Machine-learning estimates, not calculations

hexagonal LaZn₅ (11-21)/rhombohedral Bi (01-12); ML-predicted r2SCAN+rVV10; ideal work of separation (W_sep): 1.54 J m⁻²
cubic PbTiO₃ (100)/rhombohedral La₄Ti₃O₁₂ (0001); ML-predicted r2SCAN+rVV10; ideal work of separation (W_sep): 1.4 J m⁻²
tetragonal TiAl (110)/hexagonal AlB₂ (0001); ML-predicted r2SCAN+rVV10; ideal work of separation (W_sep): 3.93 J m⁻²
Fm-3m BaF2(110) on Pa-3 SrN2O6(110); ML-predicted r2SCAN+rVV10; ideal work of separation (W_sep): 0.51 J m⁻²
Pm-3m AuZn(111) on P63/mmc Mg(0001); ML-predicted r2SCAN+rVV10; ideal work of separation (W_sep): 2.29 J m⁻²
Sr-terminated SrVO₃ (001) (cubic perovskite type) covered by CuZn (110); ML-predicted r2SCAN+rVV10 (remark: this method has passed no lab check, and failed one on pairs that react); separation work: 0.96 J m⁻²
hexagonal Zr (0001)/tetragonal TiSb₂ (112); ML-predicted r2SCAN+rVV10; ideal work of separation (W_sep): 3.22 J m⁻²
cubic Co₂MnSi (110)/orthorhombic PrScO₃ (100); ML-predicted r2SCAN+rVV10 (remark: this method failed a lab check: work of separation); ideal work of separation (W_sep): 1.78 J m⁻²
Pbcn Mo2C(010) on P63/mmc Ti2AlC(0001); ML-predicted r2SCAN+rVV10; ideal work of separation (W_sep): 4.81 J m⁻²
cubic NaH (100)/tetragonal PbF₄ (001); ML-predicted r2SCAN+rVV10; ideal work of separation (W_sep): 1.34 J m⁻²
hexagonal NbB₂ (10-11)/hexagonal Ti₃Al (10-10); ML-predicted r2SCAN+rVV10; ideal work of separation (W_sep): 4.12 J m⁻²
monoclinic Al₂O₃ (100)/cubic NaCl (110); ML-predicted r2SCAN+rVV10; ideal work of separation (W_sep): 0.5 J m⁻²
Pnma TiB(001) on Fd-3m ZnCr2O4(100); ML-predicted r2SCAN+rVV10 (remark: this method failed a lab check: work of separation); ideal work of separation (W_sep): 4.8 J m⁻²
hexagonal Hf (10-11)/hexagonal K₃Sb (10-10); ML-predicted r2SCAN+rVV10 (remark: this method failed a lab check: work of separation); ideal work of separation (W_sep): 0.92 J m⁻²
tetragonal NbPd₃ (101)/orthorhombic Ba₂ZnSb₂ (011); ML-predicted r2SCAN+rVV10 (remark: this method failed a lab check: work of separation); ideal work of separation (W_sep): 2.12 J m⁻²
tetragonal MnPt (001)/hexagonal YB₂ (11-20); ML-predicted r2SCAN+rVV10; ideal work of separation (W_sep): 3.17 J m⁻²
tetragonal CuGaS₂ (110)/rhombohedral BiAlO₃ (11-20); ML-predicted r2SCAN+rVV10; ideal work of separation (W_sep): 1.34 J m⁻²
tetragonal Sr₂TiO₄ (001)/cubic PbTiO₃ (110); ML-predicted r2SCAN+rVV10; ideal work of separation (W_sep): 1.02 J m⁻²
F-43m NiMnSb(110) on P63/mmc K3P(10-10); ML-predicted r2SCAN+rVV10 (remark: this method failed a lab check: work of separation); ideal work of separation (W_sep): 0.75 J m⁻²
orthorhombic SrSn (001)/monoclinic ScTaO₄ (010); ML-predicted r2SCAN+rVV10 (remark: this method failed a lab check: work of separation); ideal work of separation (W_sep): 0.66 J m⁻²
cubic Ta₃Al₂C (100)/cubic Tl₂PtCl₆ (100); ML-predicted r2SCAN+rVV10 (remark: this method failed a lab check: work of separation); ideal work of separation (W_sep): 1.14 J m⁻²
cubic Rh (100)/cubic Ta₃Al₂C (100); ML-predicted r2SCAN+rVV10; ideal work of separation (W_sep): 5.6 J m⁻²
hexagonal Tm (0001)/orthorhombic V₆Si₅ (011); ML-predicted r2SCAN+rVV10; ideal work of separation (W_sep): 3.4 J m⁻²
Tl(0001) on TiSi(110) (FeB structure); ML-predicted r2SCAN+rVV10 (remark: this method has passed no lab check, and failed one on pairs that react); separation work: 1.25 J m⁻²
cubic MgAg (110)/hexagonal TaGe₂ (10-11); ML-predicted r2SCAN+rVV10; ideal work of separation (W_sep): 2.08 J m⁻²
Fm-3m Cu(111) on R-3m LiPb(11-20); ML-predicted r2SCAN+rVV10; ideal work of separation (W_sep): 1.8 J m⁻²
Pm-3m ScPt(110) on I-43d Cu15Si4(100); ML-predicted r2SCAN+rVV10; ideal work of separation (W_sep): 2.92 J m⁻²
NiSi₂ (110) (fluorite type) covered by Pd (001); ML-predicted r2SCAN+rVV10 (remark: this method has passed no lab check, and failed one on pairs that react); separation work: 4.12 J m⁻²
cubic VTc (111)/cubic LaSe (100); ML-predicted r2SCAN+rVV10; ideal work of separation (W_sep): 2.18 J m⁻²
cubic Al (111)/trigonal Se (10-10); ML-predicted r2SCAN+rVV10 (remark: this method failed a lab check: work of separation); ideal work of separation (W_sep): 1.51 J m⁻²
monoclinic Pt₅Se₄ (001)/cubic CoAl (110); ML-predicted r2SCAN+rVV10; ideal work of separation (W_sep): 2.12 J m⁻²
cubic Pt (100)/cubic Pb (111); ML-predicted r2SCAN+rVV10; ideal work of separation (W_sep): 3.35 J m⁻²